According to ML-HSE06 hybrid DFT, SrSi4O9 (space group P321) has a birefringence Δn of 0.012. At the ML-r2SCAN meta-GGA level, RbTiIO₆ (space group P312) shows a birefringence Δn of 0.373. According to ML-HSE06 hybrid DFT, Ba₄Nb₂SO₁₂ (space group R3m) has a birefringence Δn of 0.098. According to ML-r2SCANh, of the electrons alone, at long wavelengths, PrWN₃ (space group Pna2₁) has a birefringence Δn of 0.339. At the ML-r2SCAN, of the electrons alone, at long wavelengths level, K₂BeSiS₄ (space group Fddd) shows a birefringence Δn of 0.171. At the ML-r2SCAN meta-GGA level, In₄V₂O₁₁ (space group Cm) shows a birefringence Δn of 0.086. According to ML-r2SCAN meta-GGA, ordered RhIn₀.₅Al₀.₅SeS (space group C2) has a birefringence Δn of 0.395. At the ML-r2SCAN, of the electrons alone, at long wavelengths level, Sr₃Mn₆O₁₁ (space group P-3m1) shows a birefringence Δn of 0.186. According to ML-r2SCAN meta-GGA, BiCuMo₂O₈ (space group P1) has a birefringence Δn of 0.465. At the ML-r2SCAN+U and HSE06 level, Cs₃Fe(PO₄)₂ (space group C2/c) shows a birefringence Δn of 0.042. According to ML-HSE06 hybrid DFT, Nb₃Bi₂Te₅ (space group I-43m) has a birefringence Δn of 0.000. According to ML-r2SCAN meta-GGA, Sr₂ScAlS₅ (space group Cmc2₁) has a birefringence Δn of 0.087.